Every entry in this file is a machine-learned estimate of what the listed functional would return, not a calculated or measured result. Some random noise has been added.

We report the ML-r2SCAN interfacial dopant segregation energy for the Ni/Si (001) heterointerface hosting boron on the Si sublattice (remark: an idealized interface) as -0.6 eV.
If you need the bulk-to-interface segregation energy for a single selenium atom replacing Si sitting between the GdSi2 film and the Si (110) surface (remark: an idealized interface), ML-r2SCAN gives -3.3 eV.
The ML-r2SCAN result for the bulk-to-interface segregation energy of substitutional tellurium at the boundary between Si (110) and a film of Ir (remark: an idealized interface) is -1.3 eV.
Property: segregation energy per dopant atom; system: interstitial niobium at the Ge (001) face beneath a layer of VSi2 (remark: an idealized interface); ML-r2SCAN value: about -3.6 eV.
The ML-r2SCAN prediction for the segregation energy (minimum dopant energy over interface sites minus its energy within the semiconductor) of one lithium atom in an interstitial position in the interfacial region of HfTiO4/Si (001) (remark: an idealized interface; a learned potential made the glass) is -1.8 eV.
ML-r2SCAN segregation energy (energy change on moving the dopant from inside the semiconductor to its most stable interface site) for antimony at a site normally held by Si at the junction of ScGa and SiGe (001) (remark: an idealized interface): 0.1 eV.
Result for an extra chromium atom between lattice sites at the junction of Mg2La and Si (111) (remark: an idealized interface), ML-r2SCAN level, segregation energy: -1.6 eV.
Here the dopant segregation energy (best interface site relative to the semiconductor interior, negative if the interface is preferred) for the Pt3Si/SiGe (001) heterointerface hosting a substitutional sulfur atom (remark: an idealized interface) is given by ML-r2SCAN as about -1.6 eV.
The table lists the ML-r2SCAN segregation energy (best interface site versus semiconductor bulk, negative values favour pile-up) for the vanadium interstitial at the Ta2B/Si (110) interface (remark: an idealized interface) as about -2.3 eV.
According to ML-r2SCAN, the interfacial dopant segregation energy for a substitutional carbon atom at an interface site in the HfGe (FeB type)/Si (110) stack (remark: an idealized interface) equals -1.46 eV.
Q: What is the ML-r2SCAN interface segregation energy (lowest-energy interface site minus semiconductor bulk site) for the copper interstitial in the interfacial region of V3Ir/Si (001) (remark: an idealized interface)? A: about -1.9 eV.
If ML-r2SCAN is used for the nitrogen interstitial at the interface of LaGe on Si (110) (remark: an idealized interface), the resulting best-site segregation energy is -2.2 eV.
Q: What is the ML-r2SCAN best-site segregation energy for ruthenium at an interstitial site at the Si (001) face beneath a layer of Sc0.6La0.4O1.5 (remark: an idealized interface; a learned potential made the glass)? A: about -0.4 eV.
Using ML-r2SCAN, we find that the segregation energy per dopant atom for the Fe_i defect at the interface that SiGe (110) forms with VGe2 (remark: an idealized interface) is -2.34 eV.
